Approximate values from a learned model (not calculations).

Within ML-r²SCAN with HSE06's shift, amorphous Sb41Ti20Te28Se11 (remark: a learned potential made the glass; this method failed a lab check) is found to have an estimated Tauc gap of 0.89 eV. Be₂Ga₂O₅ on GaN was studied in ML-r²SCAN with hybrid band edges (remark: a learned potential made the glass; this method failed a lab check), where its electron barrier equals 1.35 eV.